# Approximate values from a learned model (not first-principles results)

1. As2 Ga1 Na1 Sr3 Te2 (space group P1, no. 1): ML-r2SCAN and r2SCAN+rVV10 high-frequency dielectric constant ε_∞ 6.98
2. Ge4 Hf1 In4 Mo2 O22 (space group P-1, no. 2): ML-hybrid DFT (HSE06) high-frequency dielectric constant ε_∞ 4.28